Surrogate-model predictions

1. P-3m1 CaMg2As2(0001) on P63mc ZnS(10-10) [4H polytype]: surrogate r2SCAN+rVV10 work per unit area to separate the interface into two free surfaces 0.75 J/m^2
2. R-3m Al4C3(0001) on Fm-3m NaBr(100): surrogate r2SCAN+rVV10 work per unit area to separate the interface into two free surfaces 0.33 J/m^2
3. Fm-3m ThGe(100) on Pnnm NiSb2(101): surrogate r2SCAN+rVV10 work per unit area to separate the interface into two free surfaces 1.43 J/m^2
4. orthorhombic YGe(010) on a cubic CdTe(100) substrate: surrogate r2SCAN+rVV10 (remark: this method failed a lab check: work of separation) work per unit area to separate the interface into two free surfaces 1.14 J/m^2
5. Zr(0001)/ZrC(110) (rock salt structure) interface: surrogate r2SCAN+rVV10 (remark: this method has passed no lab check, and failed one on pairs that react) reversible work per unit area to separate the interface into two free surfaces 4.54 J/m^2
6. Pd(111)/Hf-terminated HfB2(0001) (aluminium diboride structure) interface: surrogate r2SCAN+rVV10 (remark: this method has passed no lab check, and failed one on pairs that react) reversible work per unit area to separate the interface into two free surfaces 5.7 J/m^2
7. I4/mmm Cs2HgO2(110) on Immm LiC(101): surrogate r2SCAN+rVV10 work per unit area to separate the interface into two free surfaces 0.74 J/m^2
8. monoclinic CuAl(001) on an orthorhombic ScSi(010) substrate: surrogate r2SCAN+rVV10 work per unit area to separate the interface into two free surfaces 2.65 J/m^2